Rough figures, taken from calculations and perturbed at random

[approximate r2SCAN meta-GGA] Si2N2O (Cmc21), Na migration by the interstitial mechanism, orthorhombic, charge +1: migration barrier (along [0 0 1]) = 0.35 eV
[approximate HSE06 hybrid DFT] baddeleyite (zirconia), O-site F neighboring Zr-site Nb: transition level above valence band (+2/+1) = 3.49 eV
[approximate HSE06 hybrid DFT] cubic gallium phosphide, Ga-site Si neighboring Ga-site Zn: binding energy (positive if they attract) (Si_Ga(+1) + Zn_Ga(-1) → Si_Ga–Zn_Ga(0)) = 0.19 eV
[approximate HSE06 hybrid DFT] α-alumina (R-3c), Al-site Ge neighboring a missing Al atom (remark: Ge_Al–v_Al can rearrange into a lower defect): transition level above valence band (+1/0) = 0.99 eV